amorphous B–K–O (27.9 at.% B, 20.2 at.% K and 51.9 at.% O) | ML-r2SCAN+rVV10 (remark: a learned potential made the glass) | gravimetric density 2.3 g/cc
W3Ti on amorphous ZrO2 | ML-r2SCAN (remark: a learned potential made the glass) | work of separation W_sep without relaxation 3.7 J/m2
Sc2Ca2Ge2O (I4/mmm, #139) | ML-HSE06 | predicted band gap 0.0 eV
P63mc CdS(10-10) on Pnnm RuSb2(010) | ML-r2SCAN+rVV10 with HSE06 band edges | valence band discontinuity ΔEv (positive if higher in CdS) -1.1 eV
RbCaO2 (Cmme, #67) | ML-HSE06 | predicted band gap 4.1 eV
CuGeAsS (R3m, #160), absolute temperature 300 K | ML-r2SCAN | lattice thermal conductivity κ_pure of isotopically pure material 15 W/m·K
a-B0.7Hf0.3ON0.43/GaN interface | ML-r2SCAN with hybrid band edges (remark: a learned potential made the glass; this method failed a lab check) | electron tunneling barrier 2.9 eV
a-Al2O3/Ni3Y interface | ML-r2SCAN (remark: a learned potential made the glass) | work of separation W_sep without relaxation 2.4 J/m2
ordered Sr1.5Ca0.5V2O7 (P-4, #81) | ML-r2SCAN+U (remark: without LO-TO splitting) | ω_max(Γ) 936 1/cm
HoIr2 (P-62m) | ML-r2SCAN (remark: without LO-TO splitting) | ω_max(Γ) 225 1/cm
baghdadite (ZrCa3Si2O9), Sr-for-Ca substitution (SrCa), at the defect's most favorable μ limit | ML-r2SCAN with HSE06 band edges (remark: further charges may be stable) | defect formation energy with EF halfway between the VBM and CBM 0.2 eV
Al2Si2O7 (Fdd2, #43) | ML-r2SCAN | hole eff. mass 5 m_0